formula; space group; functional; birefringence in the long-wavelength limit
RbNaZr2SiSnO9; P-1; ML-r2SCAN shifted to the HSE06 gap; 0.046
Mg5Np4Zn15N20; P3, trigonal; ML-r2SCAN shifted to the HSE06 gap; 0.090
Si12H6F4; P-1, triclinic; ML-r2SCAN+rVV10 shifted to the HSE06 gap; 0.44
Fr2KGa3F12; R-3m, rhombohedral; ML-r2SCAN shifted to the HSE06 gap; 0.0091
LiSiS2; P2/m, monoclinic; ML-r2SCAN shifted to the HSE06 gap; 0.140
SnCoH2Cl8; C2/m; ML-r2SCAN+U+rVV10 shifted to the HSE06 gap; 0.146
K(H2Se)(SeH); P63, hexagonal; ML-r2SCAN+rVV10 shifted to the HSE06 gap; 0.115
Rb2Sr3Mg9P6N22; C2/m, monoclinic; ML-r2SCAN shifted to the HSE06 gap; 0.040